Surrogate-model predictions for possibly hypothetical materials (not first-principles results).

1. SnSe (010) [Cmcm] grown on BaF2 (110) [Fm-3m]: ML-r2SCAN+rVV10 with HSE06 band edges valence offset (film less substrate) 4.77 eV
2. CrGeNaS3 [#11]: ML-r2SCAN+rVV10 hole mass 1.14 m_e
3. Ru35BeO2 [P3m1]: ML-HSE06 estimated band gap 0.00 eV
4. Cd4KP3(10-14) slab [#166]: ML-r2SCAN+rVV10 ionization energy 3.82 eV
5. Bi7NO13PY [#14], Bi_Y + Y_Bi antisite pair, charge: 0: ML-r2SCAN energy to exchange two nearby atoms 0.49 eV
6. Co52Fe38Si10 metallic glass: ML-r2SCAN (remark: a learned potential made the glass) formation energy -0.02 eV/atom
7. BaSi2Te5 [#227]: ML-r2SCAN mean lattice thermal conductivity with one isotope of each element at 300 K by the Boltzmann equation in r2SCAN 0.33 W/(m K)
8. Im-3m Ir3Ge7(110) on Fm-3m MgSe(100): ML-r2SCAN+rVV10 with HSE06 band edges (remark: this method failed a lab check) electron barrier 0.87 eV
9. monolayer PtSe2 on Sc(0001): ML-r2SCAN+rVV10 unrelaxed work of separation 3.81 J/m²
10. InAs/InAs0.75P0.25 on AlAs0.25P0.75(001): ML-HSE06 + SOC (remark: this method failed a lab check) electron barrier from the first layer into the second 0.11 eV
11. Na2Mn2C12O12·2H2O [#14], neutral oxygen-site vacancy, O-rich conditions: ML-r2SCAN+rVV10 formation energy 3.75 eV
12. Ga3Hg2In2La2 [#127]: ML-r2SCAN estimated band gap 0.00 eV